Machine-learned estimates follow: all values approximate what the named method would give, and none is a calculation or measurement. Some random noise has been added.

Modelling a complex of an interstitial F atom and W occupying one Ge site at nearest-neighbour separation in Ge (Fd-3m) with ML-estimated HSE06, one finds that the defect binding energy (pair and separate parts all uncharged, positive means bound) is 1.3 eV.
The segregation energy per atom (most stable interface position minus a position inside the semiconductor) obtained with ML-estimated r2SCAN for one C atom in place of a host Si atom where CuAl2 meets Si(001) (remark: an idealized interface) is -0.4 eV.
In ML-estimated HSE06, the pair dissociation energy (energy needed to split the neutral pair into isolated neutral defects) associated with a pair of adjacent defects in WSe2 (P63/mmc) comprising a single Se vacancy and one Hf atom in place of a host W atom is 0.5 eV.
For a system consisting of the defect in Ge (Fd-3m) made by adding an extra W atom between lattice sites to a single TeV defect (remark: all defects neutral), the ML-estimated HSE06 stepwise interstitial binding energy is 2.6 eV.
The ML-estimated HSE06 binding energy for Bi on the Ge sublattice adjacent to the Ag-on-Ge substitution in SiGe, ordered as zinc blende (the real alloy is random) (remark: all defects neutral) is 1.0 eV.
For an interstitial Na atom sitting between the Cr film and the Si(111) surface (remark: an idealized interface), the bulk-to-interface transfer energy (dopant energy at the best interface site minus that in the semiconductor) expected from ML-estimated r2SCAN is about -0.6 eV.
With the ML-estimated HSE06 functional, the total binding energy (neutral cluster relative to all its separate neutral parts, positive if bound) for a vacancy decorated with two Sn and one Se on adjacent substitutional sites in Ge (Fd-3m) works out to 3.22 eV.
Result for the vacancy-centred AlGe3V cluster in Si (Fd-3m), ML-estimated HSE06 level, total neutral-cluster binding energy: 3.32 eV.
What does ML-estimated r2SCAN give for the segregation energy per atom (most stable interface position minus a position inside the semiconductor) of an interstitial S atom sitting between the TaGe2 (CrSi2 type) film and the Si(110) surface (remark: an idealized interface)? about -2.5 eV.
System: B at an interstitial site at the interface that Si(001) forms with La2Ni3 (remark: an idealized interface); functional: ML-estimated r2SCAN; energy of segregation (dopant at the optimal interface site minus dopant in the semiconductor): -3.60 eV.
The predicted bulk-to-interface segregation energy for the Ru interstitial where Cr3Ga (relaxed from COD 1524415) meets Si(111) (remark: an idealized interface), using ML-estimated r2SCAN, is about -2.8 eV.
The value we adopt for the ML-estimated r2SCAN interfacial segregation energy (energy at the preferred interface site, taking the semiconductor interior as zero) of an interface between HfGe and Si(111) containing one Zn atom in an interstitial position (remark: an idealized interface) is -1.7 eV.
At the ML-estimated r2SCAN level, the film-substrate work of separation (including relaxation, with the impurity remaining on the surface where it is more stable) for the interface between Cr(110) and VSi-ended V3Si(001) (A15 structure) containing 3.8 atoms/nm² of Mn (remark: not checked against measurements) is 5.0 J/m2.
Density functional theory with ML-estimated HSE06 puts the pair binding energy for germanium with a single Ga atom replacing Ge sitting right next to Al at an interstitial site (remark: all defects neutral) at 1.3 eV.
Property: relaxed work of adhesion; system: scheelite-type HfGeO4(112) coated with Pb(111), with Mn impurities at 3.9e14 cm⁻² at the boundary (remark: not checked against measurements); ML-estimated r2SCAN value: 0.9 J/m².
